a ZrLa/hafnium oxide stack was studied in ML-r2SCAN (remark: a learned potential made the glass; this method failed a lab check), where its eWF equals 3.31 eV.
Mn6TiAu5 (space group Cmmm) was studied in ML-r2SCAN, where its formation energy from the elements equals -0.31 eV per atom.
Within ML-r2SCAN, melt-quenched amorphous aluminum titanium strontium hafnium oxide (Al0.6Ti0.18Sr0.15Hf0.07O1.55) (remark: a learned potential made the glass) is found to have an ε_s of 11.9.
Within ML-GW (G0W0@HSE06), K4SeS5 (space group P21/m) is found to have an estimated band gap of 3.13 eV.
Within ML-r2SCAN, CsNaSiF6 (space group Pbcm) is found to have a conduction-band effective mass of 0.54 m0.
KMn7VPb2O20 (space group P63mc) was studied in ML-r2SCAN+U (remark: without LO-TO splitting), where its maximum zone-center phonon frequency (no LO-TO splitting) equals 797 cm⁻¹.
Ni4Cu3In (space group Pmma) was studied in ML-r2SCAN, where its shear modulus μ equals 61 GPa.
Within ML-r2SCAN, an AgSr/alumina stack (remark: a learned potential made the glass; this method failed a lab check) is found to have an eWF of 3.28 eV.
Within ML-HSE06, a v_P center in Hg2SnGeP4 (space group I-4) (remark: further charges may be stable) is found to have a trap level E_t − E_v (+/0) of 0.48 eV.
Within ML-r2SCAN+rVV10 with HSE06 band edges, molybdenum phosphide (10-10) [P-6m2] on top of calcium oxide (100) [Fm-3m] (remark: this method failed a lab check) is found to have a Schottky barrier height for electrons of 4.25 eV.
Within ML-r2SCAN+rVV10 with HSE06 band edges, hafnium(10-10) [P63/mmc] on top of Zr3GeO8(001) [I-42m] (remark: this method failed a lab check) is found to have a Schottky barrier height for electrons of 1.14 eV.
Within ML-r2SCAN, melt-quenched amorphous germanium aluminum lanthanum yttrium oxide (Ge0.37Al0.31La0.17Y0.15O1.685) (remark: a learned potential made the glass) is found to have an E_form of -2.94 eV per atom.